Estimates, from a fitted model

Columns: ML-estimated band gap [electron volts]; ML-estimated volume per atom [Å³]; ML-estimated point of fusion [kelvin]
Pb0.97Zn0.03O (lead zinc oxide), 2.3 19.41 1067
Fe1 Mg1 Ni2 O12 P3, 2.7 10.93 1401
Cu2CoGeS3.84Se0.16, 1.7 18.51 1154
Ga0.9Sb0.1HO2 (Pnma, no. 62), 4.5 9.08 1112
Dy2Pb2O7, 2.8 13.60 1845
Ag9 C3 S16 Sb4, 2.1 21.5 756
Cs2Pt0.99Pd0.01Cl6 (cesium platinum palladium chloride), 2.1 29.5 775
Rb2Hg3Se4, 2.0 30.2 945
Bi2 O7 Si2, 3.9 13.88 1301
Sn0.2MoRh1.8S6, 1.2 18.54 1275
Ce2 Hf1 S18 Sb4 Sr3, 1.7 24.4 1205
CdSe0.8Te1.2, 1.2 28.0 933
W4Se3S9, 1.4 21.6 997
Ca2ScAlO5, 5.8 12.57 2114
In11Ag3HgSe19, 1.1 27.8 1189
Na2ZnSnSe4 (sodium zinc tin selenide), 2.0 25.5 1017
Cs0.2K0.8SbP2S6, 2.8 25.2 793
As3 Rh1 Si3, 1.2 18.23 1322
LiAlGe14 (lithium aluminum germanide), 0.80 20.7 815
Ba2.67La0.39Sn0.61Sb2.33Se8, 1.1 30.1 1146
TlRbZrSe3 (thallium rubidium zirconium selenide) (P2_1/c, no. 14), 1.3 30.3 1166
Sc0.75Sb0.25Se, 0.8 23.7 1751
Si0.87Sn0.13 (Fd-3m, no. 227), 0.9 21.5 1343
Ba0.8Sr0.2O (barium strontium oxide), 4.1 20.2 2114